Au₃SnSb₂ (#139) was studied in ML-r2SCAN meta-GGA, where its interband ε2 (0.75 eV) equals 52.

TbRh₂Ge₂ (#139) was studied in ML-r2SCAN meta-GGA, where its interband ε2 (0.75 eV) equals 38.

Within ML-r2SCAN meta-GGA, Mg3V2Pt (P-3m1) is found to have an interband ε2 (0.75 eV) of 35.

Within ML-r2SCAN meta-GGA, Ti₂TaAg (#47) is found to have an interband ε2 (0.75 eV) of 54.

Within ML-r2SCAN meta-GGA, Y5Hf3H (P63/mcm) is found to have an interband ε2 (0.75 eV) of 40.

Within ML-r2SCAN meta-GGA, ScMgAl (P63/mmc) is found to have an interband ε2 (0.75 eV) of 36.

Co4Ni15Ge (P4/mmm) was studied in ML-r2SCAN meta-GGA, where its interband ε2 (0.75 eV) equals 61.

Within ML-r2SCAN meta-GGA, Zr2CrRh (P4/mmm) is found to have an interband ε2 (0.75 eV) of 49.

Hf₃Cu₄Zn₄ (#71) was studied in ML-r2SCAN meta-GGA, where its interband ε2 (0.75 eV) equals 51.

Within ML-r2SCAN meta-GGA, BaCa2RhIn (P-3m1) is found to have an interband ε2 (0.75 eV) of 30.

Within ML-r2SCAN meta-GGA, Mg2TaSc9 (P4/mmm) is found to have an interband ε2 (0.75 eV) of 54.

LaYBe₄B₄ (#119) was studied in ML-r2SCAN meta-GGA, where its interband ε2 (0.75 eV) equals 21.